Rough figures, taken from calculations and perturbed at random

With approximate HSE, we obtain for the complex formed by N on the O site and F on the O site in monoclinic hafnia a binding energy of the complex (positive = bound) for F_{O}^{+1} + N_{O}^{+2} -> (F_{O}–N_{O})^{+3} of -0.65 eV.

With approximate HSE, we obtain for the complex formed by an interstitial H atom and N on the Te site in zinc telluride (ZnTe) a binding energy of the complex (positive = bound) for EF at the VBM of 2.28 eV.

With approximate HSE, we obtain for the complex formed by Ga on the Al site and F on the O site in α-aluminum oxide in R-3c, #167 a trap level Et − Ev (+1/−1) of 6.36 eV.

With approximate r²SCAN, we obtain for Ar diffusing interstitially in indium(III) phosphide (InP) (net charge 0) an energy barrier for three-dimensional migration of 1.23 eV.

With approximate HSE, we obtain for the complex formed by Ti on the Hf site and Sc on the Hf site in ordered Hf0.5Zr0.5O2 in Pc, #7 (an ordered alloy) (remark: the host may rearrange around Sc_Hf–Ti_Hf(+2); the host may rearrange around Sc_Hf(+1)) a binding energy of the complex (positive = bound) for Sc_{Hf}^{+1} + Ti_{Hf}^{+1} -> (Sc_{Hf}–Ti_{Hf})^{+2} of 0.05 eV.

With approximate HSE, we obtain for Se on S's site next to a vacancy of Mo in 2H-MoS2 in P63/mmc a binding energy of the complex (positive = bound) for EF at the VBM of 0.42 eV.

With approximate HSE, we obtain for the complex formed by C on the B site and C on the B site in h-boron nitride a binding energy of the complex (positive = bound) for C_{B}^{-1} + C_{B}^{0} -> (C_{B}–C_{B})^{-1} of -0.45 eV.

Calculations on vacancy-assisted diffusion of substitutional Fe on La sites in hexagonal lanthana (triply negative, unpaired electrons: 5) with approximate HSE yield a migration energy barrier Em parallel to the (0 0 1) plane of 1.72 eV.

With approximate HSE, we obtain for interstitial H next to interstitial N in wurtzite GaN in P63mc a binding energy of the complex (positive = bound) for EF at the CBM of 2.4 eV.

Calculations on the complex formed by Sn on the Ga site and Fe on the Ga site in monoclinic gallium(III) oxide with approximate HSE yield a binding energy of the complex (positive = bound) for neutral defects of 0.66 eV.

Calculations on the complex formed by the O vacancy and Al on the Mg site in magnesia (MgO) with approximate HSE yield a trap level Et − Ev (+2/+1) of 3.13 eV.

Calculations on the complex formed by Cl on the C site and As on the Si site in 4H-silicon carbide with approximate HSE yield a binding energy of the complex (positive = bound) for As_{Si}^{+1} + Cl_{C}^{0} -> (As_{Si}–Cl_{C})^{+1} of 0.64 eV.

With approximate HSE, we obtain for a germanium divacancy in zinc-blende Si0.5Ge0.5 in F-43m, #216 (an ordered alloy) (remark: v_Ge–v_Ge(0) can rearrange into a lower defect; v_Ge(0) can rearrange into a lower defect) a binding energy of the complex (positive = bound) for V_{Ge}^{0} + V_{Ge}^{0} -> (V_{Ge}–V_{Ge})^{0} of 1.54 eV.

With approximate HSE, we obtain for the complex formed by W on the In site and a Ga-on-Zn antisite defect in IGZO (InGaZnO4) in P2/m, #10 (an ordered alloy) a binding energy of the complex (positive = bound) for neutral defects of -0.48 eV.

With approximate HSE, we obtain for the complex formed by Zr on the Al site and Zn on the Al site in aluminum nitride (AlN) a binding energy of the complex (positive = bound) for EF at midgap of 0.69 eV.

Calculations on the complex formed by In on the Ga site and Cu on the Ga site in gallium(III) arsenide (GaAs) with approximate HSE yield a binding energy of the complex (positive = bound) for Cu_{Ga}^{0} + In_{Ga}^{0} -> (Cu_{Ga}–In_{Ga})^{0} of 0.05 eV.

Calculations on vacancy-assisted diffusion of substitutional S on O sites in rutile germania (doubly positive) with approximate HSE yield a migration energy barrier Em parallel to the (0 0 1) plane of 2.15 eV.

With approximate HSE, we obtain for the complex formed by Ta on the Zr site and Cl on the O site in monoclinic zirconium dioxide a binding energy of the complex (positive = bound) for Cl_{O}^{0} + Ta_{Zr}^{0} -> (Cl_{O}–Ta_{Zr})^{0} of 0.8 eV.

Calculations on the complex formed by P on the Si site and P on the Si site in alpha-quartz silicon dioxide with approximate HSE (remark: the host may rearrange around P_Si–P_Si(0); the host may rearrange around P_Si–P_Si(-2)) yield a trap level Et − Ev (0/−2) of 6.69 eV.

Calculations on vacancy-assisted diffusion of substitutional Fe on In sites in bixbyite indium(III) oxide (triply negative, unpaired electrons: 5) with approximate HSE yield an energy barrier for three-dimensional migration of 2 eV.

With approximate HSE, we obtain for the complex formed by O on the F site and O on the F site in cubic calcium fluoride (remark: the host may rearrange around O_F(+1)) a binding energy of the complex (positive = bound) for O_{F}^{0} + O_{F}^{+1} -> (O_{F}–O_{F})^{+1} of 3.78 eV.

With approximate HSE, we obtain for an In-vacancy complex in germanium (Ge) a binding energy of the complex (positive = bound) for In_{Ge}^{-1} + V_{Ge}^{-2} -> (In_{Ge}–V_{Ge})^{-3} of 1.14 eV.

Calculations on B on Si's site in β-Si3N4 in P63/m with approximate HSE yield an acceptor ionization energy (0/−1) of 0.73 eV.

Calculations on the complex formed by a N substitutional and a Ga substitutional in silicon (Si) with approximate HSE yield a binding energy of the complex (positive = bound) for Ga_{Si}^{-1} + N_{Si}^{+1} -> (Ga_{Si}–N_{Si})^{0} of 0.82 eV.